Surrogate-model predictions

{"formula": "orthorhombic N2OSi2", "sg": "Cmc2_1", "case": "I replacing O next to Al replacing Si", "xc": "ML-estimated HSE06 hybrid DFT", "E_b (> 0 is attractive) for neutral pair from neutral constituents [eV]": 5.74}
{"formula": "polar orthorhombic HfO2", "case": "V_Hf-mediated Cd_Hf diffusion, charge state -6", "xc": "ML-estimated r2SCAN meta-GGA", "migration barrier [eV]": 2.34}
{"formula": "anatase O2Ti", "sg": "I4_1/amd", "case": "C interstitial defect next to C replacing O", "xc": "surrogate HSE06 hybrid DFT", "remark": "shallow levels aren't counted", "ε(6+/4+) − E_v [eV]": 2.5}
{"formula": "zinc-blende GeSi", "case": "K interstitial defect next to Au replacing Ge, ordered alloy structure", "xc": "surrogate HSE06 hybrid DFT", "E_b (> 0 is attractive) for (Au_Ge-K_i)¹⁻ formed from Au_Ge²⁻ + K_i¹⁺ [eV]": 0.98}
{"formula": "molybdenite (MoS2)", "sg": "P6_3/mmc", "case": "Be interstitial defect next to B replacing Mo", "xc": "ML-predicted HSE06 hybrid DFT", "E_b (> 0 is attractive) for n-type limit, E_F = E_c [eV]": 2.62}
{"formula": "beta-N4Si3", "sg": "P6_3/m", "case": "Se replacing N next to Ba replacing Si", "xc": "ML-HSE06 hybrid DFT", "remark": "shallow levels aren't counted", "E_c − ε(1+/0) [eV]": 4.26}
{"formula": "4H-CSi", "case": "antisite Si on the C sublattice next to Mg replacing Si", "xc": "ML-HSE06 hybrid DFT", "E_b (> 0 is attractive) for neutral pair from neutral constituents [eV]": 1.42}
{"formula": "tetragonal O3SrTi", "case": "C interstitial defect next to In replacing Sr", "xc": "ML-HSE06 hybrid DFT", "E_b (> 0 is attractive) for E_F = E_v + E_g/2 [eV]": 0.58}
{"formula": "alpha-Al2O3", "sg": "R-3c", "case": "Fe on Al's site next to Hf on Al's site", "xc": "ML-estimated HSE06 hybrid DFT", "E_b (> 0 is attractive) for neutral pair from neutral constituents [eV]": 3.53}
{"formula": "tetragonal GeO2", "case": "Zn replacing Ge next to Ca replacing Ge", "xc": "estimated HSE06 hybrid DFT", "remark": "shallow levels aren't counted", "E_c − ε(1+/0) [eV]": 3.46}
{"formula": "alpha-quartz O2Si", "case": "F interstitial defect next to Be replacing Si", "xc": "ML-predicted HSE06 hybrid DFT", "E_b (> 0 is attractive) for (Be_Si-F_i)¹⁻ formed from Be_Si¹⁻ + F_i⁰ [eV]": 2.36}
{"formula": "β-Ga2O3", "sg": "C2/m", "case": "Ga vacancy next to Sr replacing Ga", "xc": "estimated HSE06 hybrid DFT", "E_b (> 0 is attractive) for (Sr_Ga-V_Ga)⁴⁻ formed from Sr_Ga¹⁻ + V_Ga³⁻ [eV]": -0.39}